Al5Sb3Se3 (space group Pmm2) by ML-hybrid DFT (HSE06) => estimated band gap 1.62 eV
NaZn3SiGeSb5 (space group C2, #5) by ML-GW (G₀W₀@HSE06) => estimated band gap 0.74 eV
GaScO3 (space group P21/c) by ML-hybrid DFT (HSE06) => estimated band gap 5.47 eV
Mn2Zn4SbRuO11 (space group P2) by ML-DD-RSH-CAM with spin-orbit coupling => estimated band gap 2.56 eV
C22H34Al2N2O20 (space group P-1, #2) by ML-hybrid DFT (HSE06) => estimated band gap 4.26 eV
ordered AlSe0.75S0.25 (space group Pmn21, #31) by ML-hybrid DFT (HSE06) => estimated band gap 2.05 eV
LuInSe2S (space group F-43m) by ML-hybrid DFT (HSE06) => estimated band gap 1.80 eV
ordered K0.75Rb0.25Ru2S2 (space group Cmcm, #63) by ML-hybrid DFT (HSE06) => estimated band gap 0.00 eV
PbTiO4 (space group P213, #198) by ML-hybrid DFT (HSE06) => estimated band gap 2.80 eV
Ba2Be2Sb2O (space group P63/mmc, #194) by ML-hybrid DFT (HSE06) => estimated band gap 1.23 eV
AgBaF3 (space group Cmcm, #63) by ML-hybrid DFT (HSE06) => estimated band gap 3.91 eV
ScCdInGa2Se7 (space group P312, #149) by ML-G0W0 with spin-orbit coupling => estimated band gap 1.74 eV
AgBTeSe (space group R-3c, #167) by ML-hybrid DFT (HSE06) => estimated band gap 1.77 eV
SrCoTi2N4 (space group P2221, #17) by ML-hybrid DFT (HSE06) => estimated band gap 1.79 eV
chromic anhydride (space group Ama2, #40) by ML-hybrid DFT (HSE06) => estimated band gap 3.33 eV
K5Na5Tl2Ba5Be6GeF36 (space group Cm) by ML-hybrid DFT (HSE06) => estimated band gap 5.33 eV
zinc silicon diarsenide (space group I-42d, #122) by ML-GW (G₀W₀@r2SCAN) => estimated band gap 1.94 eV
Ti3Ni3SnSi2 (space group P-62m, #189) by ML-hybrid DFT (HSE06) => estimated band gap 0.00 eV
C14H10N4S2 (space group P21/c, #14) by ML-hybrid DFT (HSE06) => estimated band gap 3.32 eV
Rb2Na3CuAs2 (space group P63/mmc, #194) by ML-hybrid DFT (HSE06) => estimated band gap 0.96 eV
Ag5NbWS8 (space group P-4) by ML-hybrid DFT (HSE06) => estimated band gap 1.98 eV
MgRh8Ge (space group P21/m, #11) by ML-hybrid DFT (HSE06) => estimated band gap 0.00 eV
FrBrF6 (space group R-3) by ML-hybrid DFT (HSE06) => estimated band gap 5.26 eV
Y35As9P6Se30 (space group P-31m, #162) by ML-HSE06+D3 => estimated band gap 0.66 eV